These notes report only estimates from a machine-learned model of what the named methods would give, not calculations or measurements. Some random noise has been added.

The estimated HSE06 result for the binding energy (separated minus paired, all defects neutral) of the B interstitial next to interstitial Na in ZrO2 (P21/c) is 0.21 eV.
Checked the estimated HSE06 neutral-state binding energy for the nearest-neighbour configuration of interstitial N and the Au_Y substitutional defect in Y2O3 (Ia-3) and got 1.80 eV.
As for Se on the O sublattice immediately neighbouring C on the O sublattice in In2O3 (remark: all defects neutral), the pairwise binding energy with estimated HSE06 comes out at 0.88 eV.
We consider a single Ta interstitial and substitutional Cd on the B site side by side in cubic BN (remark: all defects neutral), for which the estimated HSE06 defect-defect binding energy is 4.4 eV.
Going by estimated HSE06, the defect-pair binding energy (all species neutral, positive for attraction) for the nearest-neighbour pair of one Na atom in place of a host Cu atom and one H atom in place of a host O atom in Cu2O should be 0.03 eV.
Estimated HSE06 | a vacancy left by a missing O atom next to Br at a site normally held by O in quartz-type GeO2 | neutral-pair binding energy | about 1.3 eV
With exchange and correlation described by estimated HSE06, the binding energy (drop in energy from two distant neutral defects to one neutral pair) for the Be monovacancy immediately neighbouring Cu on the Be sublattice in BeO is 2.10 eV.
The estimated HSE06 result for the binding energy (drop in energy from two distant neutral defects to one neutral pair) of the 1NN complex of a single Al interstitial with Re at a site normally held by Mg in MgO (Fm-3m) is 3.69 eV.
Within estimated HSE06, the complex binding energy (sum of the two neutral formation energies minus that of the neutral pair) for the 1NN complex of an interstitial Zr atom with substitutional Ni on the In site in bixbyite In2O3 comes to about 3.71 eV.
Our estimated HSE06 estimate of the binding energy (neutral pair relative to its separate neutral parts, positive if bound) for the first-neighbour pair formed by one Sb atom in place of a host O atom and a vacancy left by a missing O atom in MgO is 3.90 eV.
The estimated HSE06 number for the pairwise binding energy of the Fe interstitial directly beside La substituting for Zr in ZrO2 (remark: all defects neutral) is about 4.44 eV.
With exchange and correlation described by estimated HSE06, the pair stabilization energy (energy saved by combining two neutral defects into a neutral complex) for a pair of adjacent defects in bulk 2H-MoS2 comprising a single Ag interstitial and Zn at an interstitial site is 0.76 eV.
